At the ML-DFT-r2SCAN level, La2Pd4Ga3Sb [P-4m2] shows a free-carrier plasma frequency of 3.9 eV.
According to ML-DFT-r2SCAN, NiRh6Ir [C2/m] has a free-carrier plasma frequency of 4.9 eV.
According to ML-DFT-r2SCAN, YZr2AuN [P4/mmm] has a free-carrier plasma frequency of 3.4 eV.
According to ML-DFT-r2SCAN, Mg6Ag2In [Immm] has a free-carrier plasma frequency of 5.0 eV.
According to ML-DFT-r2SCAN, Y3Fe7Ni2 [R-3m] has a free-carrier plasma frequency of 2.8 eV.
At the ML-DFT-r2SCAN level, CoIr3Ga4 [I4/mmm] shows a ħω_p (r²SCAN) of 4.6 eV.
According to ML-DFT-r2SCAN, Sc2V2Co3N7 [I4/mmm] has a free-carrier plasma frequency of 2.7 eV.
At the ML-DFT-r2SCAN level, Ti5NiSn5Pd [P-1] shows a free-carrier plasma frequency of 2.0 eV.
At the ML-DFT-r2SCAN level, Pd2Au2Zn [I4/mmm] shows a free-carrier plasma frequency of 6.8 eV.
According to ML-r²SCAN, from the Fermi surface, Ta4Ni3 [I4/mmm] has a direction-averaged plasma frequency of 4.3 eV.
According to ML-DFT-r2SCAN, PbTe2 [I4/mcm] has a free-carrier plasma frequency of 1.5 eV.
According to ML-DFT-r2SCAN, YTiMo2 [Imm2] has a free-carrier plasma frequency of 4.0 eV.
At the ML-DFT-r2SCAN level, La3Hf2Zn2InMo4 [Cmmm] shows a free-carrier plasma frequency of 3.0 eV.
According to ML-DFT-r2SCAN, PtAuSe2 [R-3m] has a free-carrier plasma frequency of 3.6 eV.
According to ML-DFT-r2SCAN, Ca2Ni4Cu3Ge [P-4m2] has a free-carrier plasma frequency of 3.8 eV.
At the ML-DFT-r2SCAN level, Ti6VSi5 [Immm] shows a free-carrier plasma frequency of 2.2 eV.
At the ML-DFT-r2SCAN level, ScPSn [P-62m] shows a free-carrier plasma frequency of 4.3 eV.
According to ML-DFT-r2SCAN, CaScNi2Al4 [Amm2] has a free-carrier plasma frequency of 4.1 eV.
At the ML-DFT-r2SCAN level, Hf7Zr3BiC8Se [C2] shows a free-carrier plasma frequency of 3.1 eV.
At the ML-DFT-r2SCAN level, Y2Pt5Ga3 [Ibam] shows a free-carrier plasma frequency of 2.9 eV.
According to ML-DFT-r2SCAN, Ba8Zn2GeIrAu2 [R-3m] has a free-carrier plasma frequency of 1.9 eV.
According to ML-DFT-r2SCAN, V2CuCo5B2 [P4/mbm] has a free-carrier plasma frequency of 2.4 eV.
At the ML-DFT-r2SCAN level, O3Co2Ta [P4/mmm] shows a free-carrier plasma frequency of 3.1 eV.
According to ML-DFT-r2SCAN, Hf2AlIr [Ama2] has a free-carrier plasma frequency of 3.1 eV.
According to ML-r²SCAN, from the Fermi surface, TaMn3C2 [P-6m2] has a direction-averaged plasma frequency of 2.6 eV.
At the ML-DFT-r2SCAN level, Ti5NiSb6P12 [Fmmm] shows a free-carrier plasma frequency of 2.7 eV.
At the ML-r²SCAN+rVV10 level, Ca8Pd2Sc [C2/m] shows a free-carrier plasma frequency of 2.2 eV.
At the ML-DFT-r2SCAN level, Zr4CAu2N [P-3m1] shows a free-carrier plasma frequency of 3.4 eV.
At the ML-DFT-r2SCAN level, Sr3Mo3O8 [I-4] shows a free-carrier plasma frequency of 1.8 eV.
According to ML-DFT-r2SCAN, CaRu2P4 [I4/mmm] has a free-carrier plasma frequency of 3.8 eV.
According to ML-DFT-r2SCAN, YPd4Sn3 [Pm] has a free-carrier plasma frequency of 4.0 eV.
At the ML-r²SCAN+rVV10 level, Sr4NGe2 [I4/mmm] shows a free-carrier plasma frequency of 2.3 eV.